formula & functional & remark & mean number of nearest neighbours \\
\hline
a-Fe21Si41C38 (mass density 2.346 g cm⁻³) & ML-r2SCAN+rVV10 & a learned potential made the glass; the potential biases the coordination & 4.4 \\
a-Si5C91N4 (mass density 2.710 g cm⁻³) & ML-r2SCAN+rVV10 & a learned potential made the glass; the potential biases the coordination & 3.3 \\
W52Ni37B11 amorphous alloy & ML-r2SCAN meta-GGA & a learned potential made the glass & 12.2 \\
amorphous H41Si40N19 at 2.243 g/cm³ & ML-r2SCAN+rVV10 & a learned potential made the glass; the potential biases the coordination & 3.7 \\
amorphous Fe76P10B14 & ML-r2SCAN meta-GGA & a learned potential made the glass & 12.1 \\
W75Ir25 amorphous alloy & ML-r2SCAN meta-GGA & a learned potential made the glass & 12.4 \\
Y66B34 amorphous alloy (mass density 2.043 g cm⁻³) & ML-r2SCAN+rVV10 & a learned potential made the glass; the potential biases the coordination & 8.3 \\
a-Ta31Ga10Te59 & ML-r2SCAN+rVV10 & a learned potential made the glass & 5.2 \\
amorphous Ge9As2Te89 & ML-r2SCAN+rVV10 & a learned potential made the glass & 2.4 \\
amorphous Ni77Sn15P8 & ML-r2SCAN meta-GGA & a learned potential made the glass & 11.7 \\
a-As26Se36S38 & ML-r2SCAN+rVV10 & a learned potential made the glass & 2.2 \\
Fe59Ni27Sr8Zr6 amorphous alloy & ML-r2SCAN meta-GGA & a learned potential made the glass & 12.0 \\
W43Zr40Al17 amorphous alloy & ML-r2SCAN meta-GGA & a learned potential made the glass & 12.5 \\
a-Ge14Si16Te20Se50 & ML-r2SCAN+rVV10 & a learned potential made the glass & 2.6 \\
W69Ni21Ta10 amorphous alloy & ML-r2SCAN meta-GGA & a learned potential made the glass & 12.7 \\
a-Hf72C17N11 (mass density 2.302 g cm⁻³) & ML-r2SCAN+rVV10 & a learned potential made the glass; the potential biases the coordination & 7.5 \\
amorphous H58C30Si9O3 at 1.902 g/cm³ & ML-r2SCAN+rVV10 & a learned potential made the glass; the potential biases the coordination & 3.9 \\
a-As38Sb29Te33 & ML-r2SCAN+rVV10 & a learned potential made the glass & 2.8 \\
a-Nb56As44 & ML-r2SCAN+rVV10 & a learned potential made the glass & 9.6 \\
amorphous Y44Ni27P29 & ML-r2SCAN meta-GGA & a learned potential made the glass & 10.2 \\
a-B49H51 (mass density 1.820 g cm⁻³) & ML-r2SCAN+rVV10 & a learned potential made the glass; the potential biases the coordination & 5.8 \\
a-Si6C74H20 (mass density 1.927 g cm⁻³) & ML-r2SCAN+rVV10 & a learned potential made the glass; the potential biases the coordination & 3.2 \\
a-W63Y32N5 & ML-r2SCAN meta-GGA & a learned potential made the glass & 12.1 \\
a-In36Se64 & ML-r2SCAN+rVV10 & a learned potential made the glass & 3.6 \\
a-Pb4P36S60 & ML-r2SCAN+rVV10 & a learned potential made the glass & 2.4 \\
a-In6As36Se58 & ML-r2SCAN+rVV10 & a learned potential made the glass & 2.6 \\
amorphous Co63Cr29B8 & ML-r2SCAN meta-GGA & a learned potential made the glass & 12.4 \\
a-Ge5Sb50Se45 & ML-r2SCAN+rVV10 & a learned potential made the glass & 2.7 \\
Fe45Ta25Al20W10 amorphous alloy & ML-r2SCAN meta-GGA & a learned potential made the glass & 12.5 \\
Sc63W37 amorphous alloy & ML-r2SCAN meta-GGA & a learned potential made the glass & 12.4 \\
a-La63Ni16N21 & ML-r2SCAN meta-GGA & a learned potential made the glass & 10.1 \\
a-Si43B36C21 (mass density 1.779 g cm⁻³) & ML-r2SCAN+rVV10 & a learned potential made the glass; the potential biases the coordination & 3.9 \\